Output of a DFT surrogate for possibly hypothetical materials:

ML-DFT-r2SCAN run on Sr3CdHfO6 in R-3c (remark: without LO-TO splitting) finished: top optical phonon = 638 cm⁻¹
ML-DFT-r2SCAN run on melt-quenched amorphous Zr61Ta14Si25 (at.%) (remark: a learned potential made the glass; the modulus is about 15% above a fully relaxed glass's) finished: Young's modulus = 118 GPa
ML-r2SCAN+U+rVV10 run on In2NiF8 in C2/m finished: mean electron mass = 0.5 electron masses
ML-DFT-r2SCAN run on Ti3SnC in Cmcm, (130) facet finished: work function = 4.1 eV
ML-r2SCAN+rVV10 run on glassy (ZnO)0.582(In2O3)0.212(WO3)0.206 (remark: a learned potential made the glass) finished: density = 6.5 g/cm³
ML-DFT-r2SCAN run on MgCoRhAl in F-43m, (110) facet finished: work function = 4.3 eV
ML-r2SCAN, quasi-harmonic to first order run on ZrSn2O6 in Cmmm finished: mean linear thermal expansion at 300 K by r2SCAN = 3 10⁻⁶/K
ML-r2SCAN with HSE06 band edges run on Ge (110) contacted by ScSb (remark: this method failed a lab check) finished: electron barrier = 0.5 eV
ML-DFT-r2SCAN run on MgCd3P3PdPt5 in P1 finished: energy of formation = -0.5 eV per atom
ML-DFT-r2SCAN run on ordered Ba1.5Ca1.5Sb2 in P21/c finished: electronic permittivity = 8
ML-r2SCAN+rVV10 with HSE06 band edges run on cubic SrHg (110)/rhombohedral MgPSe3 (0001) stack (remark: this method failed a lab check) finished: electron barrier = 0.8 eV
ML-r2SCAN+rVV10 run on In2NaSCl5 in P321 finished: hole mass = 5 m_e
ML-HSE06 + spin-orbit coupling run on interface of In0.1875Al0.0625Ga0.75As with In0.0625Al0.625Ga0.3125As on Si(001) (remark: this method failed a lab check) finished: hole barrier from the first layer into the second = 0.4 eV
ML-r2SCAN with HSE06 band edges run on Mg3Be2Bi3As2 in Pbca, Cu_i, defect formation energy minimized over growth conditions (remark: further charges may be stable) finished: formation energy with Fermi level in mid gap = 1.1 eV
ML-r2SCAN+rVV10 with HSE06 band edges run on monolayer ZrSe3 on Cu(110) (remark: this method failed a lab check) finished: electron barrier = 0.3 eV
ML-DFT-r2SCAN run on crystalline Zn3Ru/a-HfSiO4 interface (remark: a learned potential made the glass; this method failed a lab check) finished: effective work function = 4.4 eV